Approximate values from a learned model for materials that may not exist (not first-principles results)

[ML-r2SCAN+rVV10] Be2Al2O5 [C2221]: estimated bandgap energy = 6.79 eV
[ML-hybrid DFT (HSE06)] Ag2Te2S5 [Ima2]: estimated bandgap energy = 1.15 eV
[ML-r2SCAN with HSE06's shift] glassy B0.84Si0.12Lu0.04O1.56 (remark: a learned potential made the glass; this method failed a lab check): estimated optical band gap (Tauc) = 7.65 eV
[ML-DFT (r2SCAN)] perovskite TbRhO3: static dielectric constant = 17.3
[ML-DFT (r2SCAN)] CeNiGa [Pnma]: ħω_p = 1.90 eV
[ML-DFT (r2SCAN)] AcZnGa3 [I4mm], (112) surface: electron work function = 3.78 eV
[ML-DFT (r2SCAN)] crystalline Re3La on amorphous Al2O3 with 7 O/nm² between them (remark: a learned potential made the glass): unrelaxed work of separation = 2.41 J m-2
[ML-r2SCAN+rVV10] B2 TiRe(100)/tetragonal Ga2AsP(100) [zincblende (110)] interface (remark: this method failed a lab check): work of separation = 3.76 J m-2